In place of calculations or measurements, all entries below give a machine-learned model's estimate of what the named method would yield. Some random noise has been added.

If you need the work of separation after relaxation for the Sn(100)/rock salt-type VC(001) stack with 5.2e14 Cl atoms per square centimetre between the layers (remark: this method has passed no lab check, and failed one on pairs that react), ML-predicted r2SCAN+rVV10 gives 0.75 J/m².
ML-predicted r2SCAN puts the segregation energy (final minus initial energy as the dopant leaves the semiconductor interior for the best interface site) for an extra Ta atom between lattice sites at the boundary between Si(110) and a film of HfGe2 (remark: an idealized interface) at about -1.9 eV.
If you need the total binding energy (fully separated minus clustered, neutral charge states throughout) for a vacancy whose nearest neighbours include three N in Si, ML-predicted HSE06 gives 7.08 eV.
The ML-predicted r2SCAN+rVV10 data give the work of separation for the TiN(001)/α-MoB-type MoB(112) interface with 5.2e14 atoms/cm² of S (remark: this method has passed no lab check, and failed one on pairs that react) as 0.86 J/m².
With exchange and correlation described by ML-predicted HSE06, the binding energy for the first-neighbour pair formed by O at an interstitial site and a vacancy on the Hf sublattice in hafnon, HfSiO4 (remark: all defects neutral) is 4.37 eV.
The ML-predicted HSE06 data give the pair binding energy (neutral charge states, negative if unbound) for a defect pair in SiGe (F-43m) with a single Pd interstitial next to the Au_Si substitutional defect as 1.27 eV.
Applied to Zr at an interstitial site attached to a dopant-vacancy complex of composition Al3V in germanium, ML-predicted HSE06 gives the sequential binding energy (energy with which the preformed neutral cluster holds one further neutral interstitial) as 2.1 eV.
System: interstitial Pt at the boundary between Ge(001) and a film of VRh (relaxed from COD 1523175) (remark: an idealized interface); functional: ML-predicted r2SCAN; bulk-to-interface segregation energy: -1.63 eV.
In ML-predicted HSE06, the association energy (energy released on pairing, with all species neutral) associated with the nearest-neighbour configuration of the Ru_Ge substitutional defect and one Sr atom in place of a host Si atom in SiGe (F-43m) is 2.0 eV.
Note that the ML-predicted r2SCAN dopant segregation energy for one Hf atom in an interstitial position at the HfSn/Si(001) interface (remark: an idealized interface) is about -3.0 eV.
